Machine-learning estimates for materials that may not exist (not calculations)

ML-r²SCAN run on Nd3Nb2CoPt4 in Pmmm finished: smallest eigenvalue of the unscreened plasma frequency tensor = 2.17 eV
ML-r²SCAN run on La2Gd4NiPd in Amm2 finished: smallest eigenvalue of the unscreened plasma frequency tensor = 1.82 eV
ML-r²SCAN run on La2Sc2Si2B in I4/mmm finished: smallest eigenvalue of the unscreened plasma frequency tensor = 1.82 eV
ML-r²SCAN+rVV10 run on Ni9Al2Sb in P4/mmm finished: smallest eigenvalue of the unscreened plasma frequency tensor = 1.99 eV
ML-r²SCAN run on Ca5Zr10Si4As5 in I4/mcm finished: smallest eigenvalue of the unscreened plasma frequency tensor = 0.95 eV
ML-r²SCAN run on Zr4Zn5GaAgPd2 in P-62m finished: smallest eigenvalue of the unscreened plasma frequency tensor = 1.63 eV
ML-r²SCAN run on Y4FeRh3 in P4/mmm finished: smallest eigenvalue of the unscreened plasma frequency tensor = 3.38 eV
ML-r²SCAN run on In4AgSn in C2/m finished: smallest eigenvalue of the unscreened plasma frequency tensor = 6.37 eV
ML-r²SCAN+rVV10 run on Y6Sn2AsSe3 in C2/m finished: smallest eigenvalue of the unscreened plasma frequency tensor = 2.90 eV
ML-r²SCAN run on Mg6GeGa5 in Cmmm finished: smallest eigenvalue of the unscreened plasma frequency tensor = 8.08 eV
ML-r²SCAN run on Mg10In3Rh3 in Cmmm finished: smallest eigenvalue of the unscreened plasma frequency tensor = 3.53 eV
ML-r²SCAN run on CaIrSc6 in P-4m2 finished: smallest eigenvalue of the unscreened plasma frequency tensor = 1.49 eV
ML-r²SCAN run on Pd5Ga2Al12 in Immm finished: smallest eigenvalue of the unscreened plasma frequency tensor = 4.27 eV
ML-r²SCAN run on Y3Sc4 in Immm finished: smallest eigenvalue of the unscreened plasma frequency tensor = 1.68 eV
ML-r²SCAN run on NdAlSi3 in I4mm finished: smallest eigenvalue of the unscreened plasma frequency tensor = 3.45 eV
ML-r²SCAN run on Sr2La2Pd in C2/m finished: smallest eigenvalue of the unscreened plasma frequency tensor = 1.74 eV